Learned estimates of DFT results for real and hypothetical materials (not first-principles results):

ML-r2SCAN meta-GGA gives Ag and Zn on each other's sites in Ag4Zn (I4/mmm) (charge: 0) an antisite pair formation energy (nearby sites) of 0.04 eV.

ML-r2SCAN meta-GGA gives the Br_Li–Li_Br double antisite in Li6NBr3 (Ibca, no. 73) (charge: 0) an antisite pair formation energy (nearby sites) of 3.74 eV.

ML-r²SCAN+U predicts that the Rh_P–P_Rh double antisite in RhP3O9 (P-1, no. 2) (charge: 0) has an antisite pair formation energy (nearby sites) of 3.97 eV.

ML-r2SCAN meta-GGA gives the Cr_W–W_Cr double antisite in WCr3 (Fm-3m, no. 225) (charge: 0) an antisite pair formation energy (nearby sites) of 0.32 eV.

ML-r2SCAN meta-GGA predicts that the La_Sn–Sn_La double antisite in La3Sn5 (Cmcm, no. 63) (charge: 0) has an antisite pair formation energy (nearby sites) of 1.56 eV.

ML-r²SCAN+rVV10 gives Th and Ba on each other's sites in Li2Ba2ThS5 (C2/m) (charge: 0) an antisite pair formation energy (nearby sites) of 1.40 eV.

ML-r2SCAN meta-GGA predicts that the Bi_Mo–Mo_Bi double antisite in Bi2Mo5O18 (C2, no. 5) (charge: 0) has an antisite pair formation energy (nearby sites) of 2.61 eV.

ML-r²SCAN+rVV10 predicts that In and V on each other's sites in InV3Se3 (P63/m) (charge: 0) has an antisite pair formation energy (nearby sites) of 3.26 eV.

ML-r2SCAN meta-GGA gives the Ga_Sn–Sn_Ga double antisite in Zr5GaSn3 (P6_3/mcm, no. 193) (charge: 0) an antisite pair formation energy (nearby sites) of 1.01 eV.

ML-r2SCAN meta-GGA predicts that Au and In on each other's sites in Ca3La6In22Pd6Au3 (P23) (charge: 0) has an antisite pair formation energy (nearby sites) of 0.28 eV.

ML-r2SCAN meta-GGA gives the Sb_Sc–Sc_Sb double antisite in Sc3SbN (Pm-3m, no. 221) (charge: 0) an antisite pair formation energy (nearby sites) of 5.22 eV.

ML-r2SCAN meta-GGA gives N and Si on each other's sites in Mn5Si2N (I4/mcm) (charge: 0) an antisite pair formation energy (nearby sites) of 3.44 eV.

ML-r2SCAN meta-GGA predicts that the Fe_P–P_Fe double antisite in Ti6FeP2 (P-62m, no. 189) (charge: 0) has an antisite pair formation energy (nearby sites) of 1.39 eV.

ML-r2SCAN meta-GGA predicts that Al and Ti on each other's sites in AlTi4S8 (R-3m) (charge: 0) has an antisite pair formation energy (nearby sites) of 0.08 eV.

ML-r2SCAN meta-GGA predicts that the Sc_W–W_Sc double antisite in Ba2ScWO6 (Fm-3m, no. 225) (charge: 0) has an antisite pair formation energy (nearby sites) of 1.22 eV.

ML-r2SCAN meta-GGA predicts that Rh and Zn on each other's sites in Nd3Rh7Zn2 (R-3m) (charge: 0) has an antisite pair formation energy (nearby sites) of 0.71 eV.

ML-r2SCAN meta-GGA predicts that the Sn_Mg–Mg_Sn double antisite in MgSnP2 (I-42d, no. 122) (charge: 0) has an antisite pair formation energy (nearby sites) of 1.05 eV.

ML-r2SCAN meta-GGA gives the S_Ba–Ba_S double antisite in Ba2OS (Pnma, no. 62) (charge: 0) an antisite pair formation energy (nearby sites) of 7.01 eV.

ML-r2SCAN meta-GGA predicts that the Ni_Sn–Sn_Ni double antisite in Ni17Cd6Sn3 (P-3, no. 147) (charge: 0) has an antisite pair formation energy (nearby sites) of 0.82 eV.

ML-r2SCAN meta-GGA predicts that Sr and Cu on each other's sites in SrCuP2O7 (P21/c) (charge: 0) has an antisite pair formation energy (nearby sites) of 2.66 eV.

ML-r²SCAN+rVV10 predicts that the Ag_Ca–Ca_Ag double antisite in AgCa2AlSe4 (I-42m, no. 121) (charge: 0) has an antisite pair formation energy (nearby sites) of 0.47 eV.

ML-r2SCAN meta-GGA predicts that the Ag_Rh–Rh_Ag double antisite in La2AgRh3Ge4 (P-4m2, no. 115) (charge: 0) has an antisite pair formation energy (nearby sites) of 0.02 eV.

ML-r2SCAN meta-GGA predicts that the Zn_Sb–Sb_Zn double antisite in SrZn4Sb2 (I4/mcm, no. 140) (charge: 0) has an antisite pair formation energy (nearby sites) of 1.60 eV.

ML-r²SCAN+rVV10 gives the Mg_Ba–Ba_Mg double antisite in BaMg2Sb2 (P-3m1, no. 164) (charge: 0) an antisite pair formation energy (nearby sites) of 2.11 eV.